At the ML model of a dielectric-dependent hybrid + SOC level, the SrSnO₃/LaGa₀.₂₅Sc₀.₇₅O₃ heterojunction, (001) orientation, at the in-plane lattice constant of PrScO₃ (remark: this method failed a lab check) shows a conduction band offset (LaGa₀.₂₅Sc₀.₇₅O₃ relative to SrSnO₃) of 2.7 eV.

At the ML model of a dielectric-dependent hybrid + SOC level, Ba0.5Sr0.5TiO3/La0.5Y0.5LuO3 on K0.5Ag0.5TaO3(001) (remark: this method failed a lab check) shows a conduction band offset (La₀.₅Y₀.₅LuO₃ relative to Ba₀.₅Sr₀.₅TiO₃) of 3.4 eV.

According to an ML model of a dielectric-dependent hybrid + SOC, the β-(In₀.₂₅Ga₀.₇₅)₂O₃/β-Al₀.₇₅In₀.₂₅GaO₃ heterojunction, (010) orientation, at the in-plane lattice constant of β-Al₁.₂₅In₀.₂₅Ga₀.₅O₃ (remark: this method failed a lab check) has a conduction band offset (β-Al₀.₇₅In₀.₂₅GaO₃ relative to β-In₀.₅Ga₁.₅O₃) of 1.1 eV.

At the ML model of a dielectric-dependent hybrid + SOC level, the PbTi₀.₂₅Ge₀.₇₅O₃/PbHfO₃ heterojunction, (001) orientation, at the in-plane lattice constant of LaGaO₃ (remark: this method failed a lab check) shows a conduction band offset (PbHfO₃ relative to PbTi₀.₂₅Ge₀.₇₅O₃) of 0.6 eV.